Estimates for ideal, clean interfaces

With ML-estimated r2SCAN+rVV10, we obtain for P63/mmc MnSb(10-10) on Pm-3m NiAl(110) a work of interfacial separation of 2.02 J m-2.

Calculations on a K(111) [Im-3m]/TaIrTe4(001) [Pmn21] junction with ML-estimated r2SCAN+rVV10 yield a work of interfacial separation of 0.77 J m-2.

Calculations on P6/mmm YSi2(10-11) on P63/mmc Mg(0001) with ML-estimated r2SCAN+rVV10 yield a work of interfacial separation of 1.45 J m-2.

Calculations on P63/mmc Ti(0001) on P21/m ZrTe3(001) with ML-estimated r2SCAN+rVV10 yield a work of interfacial separation of 2.2 J m-2.

Calculations on a NbN(10-10) [P-6m2]/ScPd3(100) [Pm-3m] junction with ML-estimated r2SCAN+rVV10 yield a work of interfacial separation of 3.13 J m-2.

Calculations on a NbAu2(11-20) [P6/mmm]/TiO2(112) [I41/amd] junction with ML-estimated r2SCAN+rVV10 (remark: this method failed a lab check: work of separation) yield a work of interfacial separation of 1.42 J m-2.

Calculations on a Hf5Ge3(10-10) [P63/mcm]/ZrIr3(110) [Pm-3m] junction with ML-estimated r2SCAN+rVV10 yield a work of interfacial separation of 5.74 J m-2.

Calculations on an YbHg(111) [Pm-3m]/Ag2SO4(001) [Fddd] junction with ML-estimated r2SCAN+rVV10 (remark: this method failed a lab check: work of separation) yield a work of interfacial separation of 1.85 J m-2.

Calculations on Im-3m K(100) on Pnma Co2Si(001) with ML-estimated r2SCAN+rVV10 yield a work of interfacial separation of 1.06 J m-2.

Calculations on a Nb2AlC(0001) [P63/mmc]/ZrOS(110) [P213] junction with ML-estimated r2SCAN+rVV10 (remark: this method failed a lab check: work of separation) yield a work of interfacial separation of 2.61 J m-2.

With ML-estimated r2SCAN+rVV10, we obtain for Pm-3m SrMg(111) on Fm-3m MgO(100) (remark: this method failed a lab check: work of separation) a work of interfacial separation of 0.55 J m-2.

Calculations on an ErAs(100) [Fm-3m]/ScGe(001) [Cmcm] junction with ML-estimated r2SCAN+rVV10 yield a work of interfacial separation of 1.24 J m-2.

With ML-estimated r2SCAN+rVV10, we obtain for Fm-3m PtSn2(111) on R-3c FeBO3(0001) (remark: this method failed a lab check: work of separation) a work of interfacial separation of 1.07 J m-2.

With ML-estimated r2SCAN+rVV10, we obtain for a ZrIr3(100) [Pm-3m]/PbSe(100) [Fm-3m] junction (remark: this method failed a lab check: work of separation) a work of interfacial separation of 2.43 J m-2.

Calculations on a BaS3(001) [P-421m]/TiS3(001) [P21/m] junction with ML-estimated r2SCAN+rVV10 yield a work of interfacial separation of 0.2 J m-2.

With ML-estimated r2SCAN+rVV10, we obtain for Pb(111)/NaTaO3(010) (remark: this method failed a lab check: a work of adhesion's change between two substrates) a work of separation (WoS) of 0.45 J m-2.

With ML-estimated r2SCAN+rVV10, we obtain for a MnF2(110) [P42/mnm]/SiC(110) [F-43m] junction a work of interfacial separation of 1.97 J m-2.

Calculations on a Cu(111) [Fm-3m]/NbRh3(111) [Pm-3m] junction with ML-estimated r2SCAN+rVV10 yield a work of interfacial separation of 3.97 J m-2.

Calculations on a ZrIr3(100) [Pm-3m]/SnO2(100) [P42/mnm] junction with ML-estimated r2SCAN+rVV10 (remark: this method failed a lab check: work of separation) yield a work of interfacial separation of 3.01 J m-2.

With ML-estimated r2SCAN+rVV10, we obtain for a MgCu2(111) [Fd-3m]/CaMg2As2(0001) [P-3m1] junction (remark: this method failed a lab check: work of separation) a work of interfacial separation of 1.44 J m-2.

Calculations on Cu(111)/rutile-type SiO2(100) with ML-estimated r2SCAN+rVV10 (remark: this method failed a lab check: a work of adhesion's change between two substrates) yield a work of separation (WoS) of 0.41 J m-2.

With ML-estimated r2SCAN+rVV10, we obtain for a ZnS(110) [F-43m]/Y6WO12(01-12) [R-3] junction a work of interfacial separation of 1.31 J m-2.

Calculations on a Pd4Se(110) [P-421c]/CuInS2(110) [I-42d] junction with ML-estimated r2SCAN+rVV10 (remark: this method failed a lab check: work of separation) yield a work of interfacial separation of 1.86 J m-2.

Calculations on Ir(001)/Ta2Si(101) with ML-estimated r2SCAN+rVV10 (remark: this method has passed no lab check, and failed one on pairs that react) yield a work of separation (WoS) of 5.81 J m-2.